Output of a DFT surrogate for real and hypothetical materials (not calculations)

[ML-r2SCAN+U] Na2CoAlO4 in Pc (remark: without LO-TO splitting): top zone-centre optical mode = 788 cm⁻¹
[ML-r2SCAN] Na3(Be12H12)I in R-3m (remark: without LO-TO splitting): top zone-centre optical mode = 2110 cm⁻¹
[ML-r2SCAN] LaRhHg in Pnma (remark: without LO-TO splitting): top zone-centre optical mode = 159 cm⁻¹
[ML-r2SCAN] AlIrO3 in C2/m (remark: without LO-TO splitting): top zone-centre optical mode = 782 cm⁻¹
[ML-r2SCAN+rVV10] Cu4 O11 Sn5 in P1 (remark: without LO-TO splitting): top zone-centre optical mode = 715 cm⁻¹
[ML-r2SCAN+rVV10] CrZr6I12 in R-3 (remark: without LO-TO splitting): top zone-centre optical mode = 288 cm⁻¹
[ML-r2SCAN+rVV10] Cs1 S2 Sc1 in R-3m (remark: without LO-TO splitting): top zone-centre optical mode = 328 cm⁻¹
[ML-r2SCAN] LaAuSn in F-43m (remark: without LO-TO splitting): top zone-centre optical mode = 131 cm⁻¹
[ML-r2SCAN] H2 O4 Sc1 Y1 in R-3m (remark: without LO-TO splitting): top zone-centre optical mode = 3146 cm⁻¹
[ML-r2SCAN] Be1 Ga2 S4 in P2_1 (remark: without LO-TO splitting): top zone-centre optical mode = 559 cm⁻¹
[ML-r2SCAN+U] Ba3 Cd2 O6 in R-3c (remark: without LO-TO splitting): top zone-centre optical mode = 557 cm⁻¹
[ML-r2SCAN] Al2 In1 N3 in Cc (remark: without LO-TO splitting): top zone-centre optical mode = 728 cm⁻¹